Estimates for ideal, clean interfaces

| crystal | method | remark | work of separation [J/m²] |
|---|---|---|---|
| Fe(110)/PdSi(011) stack | ML-estimated r²SCAN+rVV10 | this method has passed no lab check, and failed one on pairs that react | 3.47 |
| fcc Pd(110)/fcc Al(110) interface | ML-estimated r²SCAN+rVV10 | - | 5.77 |